Machine-learning estimates, not calculations

Calculations on hexagonal PbI2(0001) on top of rhombohedral MgAl2Se4(0001) with ML-r2SCAN+rVV10 yield a work of separation of 0.17 J/m^2.
With ML-r2SCAN+rVV10, we obtain for cubic Ca3SnO(110) on top of cubic SrZrO3(110) a work of separation of 0.86 J/m^2.
With ML-r2SCAN+rVV10, we obtain for cubic HfC(100) on top of bcc Ta(110) a work of separation of 3.65 J/m^2.
With ML-r2SCAN+rVV10, we obtain for cubic LuMg(100) on top of tetragonal PdHg(110) a work of separation of 2.94 J/m^2.
Calculations on P21/c LaTaO4(100) on Pnma YScO3(001) with ML-r2SCAN+rVV10 yield a work of separation of 1.76 J/m^2.
With ML-r2SCAN+rVV10, we obtain for tetragonal Ta5Si3(101) on top of tetragonal CuAl2(110) a work of separation of 3.46 J/m^2.
Calculations on Fm-3m Au(100) on Fd-3m Fe3O4(100) with ML-r2SCAN+rVV10 yield a work of separation of 1.85 J/m^2.
Calculations on Im-3m Mo(110) on R-3m NiBr2(0001) with ML-r2SCAN+rVV10 (remark: this method failed a lab check: work of separation) yield a work of separation of 0.45 J/m^2.
Calculations on cubic Li2S(110) on top of cubic MgAl2O4(110) with ML-r2SCAN+rVV10 yield a work of separation of 1.26 J/m^2.
Calculations on rhombohedral RbLuSe2(0001) on top of orthorhombic Ba2ZnSb2(011) with ML-r2SCAN+rVV10 yield a work of separation of 0.22 J/m^2.
Calculations on P-421c Pd4Se(110) on R-3 CaPtF6(01-12) with ML-r2SCAN+rVV10 (remark: this method failed a lab check: work of separation) yield a work of separation of 0.84 J/m^2.
With ML-r2SCAN+rVV10, we obtain for hexagonal WB2(10-12) on top of antiperovskite Ti3AlN(100) a work of separation of 3.94 J/m^2.
Calculations on hexagonal TaSi2(0001) on top of fcc Au(100) with ML-r2SCAN+rVV10 yield a work of separation of 3.03 J/m^2.
With ML-r2SCAN+rVV10, we obtain for Ca(111) on ZrSi(210) (FeB structure) (remark: this method has passed no lab check, and failed one on pairs that react) a work of separation of 1.8 J/m^2.
Calculations on tetragonal CoGa3(001) on top of tetragonal Sr2TiO4(001) with ML-r2SCAN+rVV10 (remark: this method failed a lab check: work of separation) yield a work of separation of 0.97 J/m^2.
With ML-r2SCAN+rVV10, we obtain for tetragonal CoPt(001) on top of cubic LiBr(100) (remark: this method failed a lab check: work of separation) a work of separation of 0.83 J/m^2.
Calculations on tetragonal CrO2(100) on top of cubic BaO(100) with ML-r2SCAN+rVV10 (remark: this method failed a lab check: work of separation) yield a work of separation of 1 J/m^2.
Calculations on orthorhombic Pd3Te2(110) on top of cubic Si(111) with ML-r2SCAN+rVV10 (remark: this method failed a lab check: work of separation) yield a work of separation of 2.51 J/m^2.
Calculations on trigonal SiO2(10-11) on top of trigonal SrMg2Sb2(0001) with ML-r2SCAN+rVV10 yield a work of separation of 1.76 J/m^2.
With ML-r2SCAN+rVV10, we obtain for orthorhombic FeSe2(001) on top of rhombohedral La4Ti3O12(01-12) a work of separation of 0.71 J/m^2.
With ML-r2SCAN+rVV10, we obtain for zircon-type CaCrO4(110) on top of rhombohedral Fe2O3(10-11) a work of separation of 0.85 J/m^2.
With ML-r2SCAN+rVV10, we obtain for hexagonal Cr2AlC(0001) on top of InSe(0001) [P6_3/mmc] (remark: this method failed a lab check: work of separation) a work of separation of 1.31 J/m^2.
Calculations on Ga(010) on NiSi(111) (MnP structure) with ML-r2SCAN+rVV10 (remark: this method has passed no lab check, and failed one on pairs that react) yield a work of separation of 2.37 J/m^2.
With ML-r2SCAN+rVV10, we obtain for P6/mmm NbB2(0001) on C2/c Y2MoO6(110) (remark: this method failed a lab check: work of separation) a work of separation of 2.11 J/m^2.
With ML-r2SCAN+rVV10, we obtain for γ′-Cu3Al(100) on top of hexagonal SrAgP(0001) (remark: this method failed a lab check: work of separation) a work of separation of 1.58 J/m^2.
Calculations on tetragonal Hf3Ge(100) on top of cubic TaIr3(100) with ML-r2SCAN+rVV10 yield a work of separation of 5.51 J/m^2.
With ML-r2SCAN+rVV10, we obtain for orthorhombic OsP2(001) on top of orthorhombic Sr3As4(010) a work of separation of 1.62 J/m^2.
Calculations on cubic Rb2SnCl6(100) on top of rhombohedral BaNiF6(10-10) with ML-r2SCAN+rVV10 yield a work of separation of 0.45 J/m^2.
With ML-r2SCAN+rVV10, we obtain for PbFCl-type LaSF(001) on top of tetragonal AlInP2(001) [zincblende (100)] a work of separation of 0.93 J/m^2.
With ML-r2SCAN+rVV10, we obtain for cubic NbC(100) on top of tetragonal CaMoO4(001) (remark: this method failed a lab check: work of separation) a work of separation of 0.8 J/m^2.
Calculations on orthorhombic HfSi2(021) on top of orthorhombic NbB(010) with ML-r2SCAN+rVV10 yield a work of separation of 4.07 J/m^2.
Calculations on I-4 Cu2ZnGeTe4(001) on I-43m Li3NbO4(100) with ML-r2SCAN+rVV10 yield a work of separation of 0.57 J/m^2.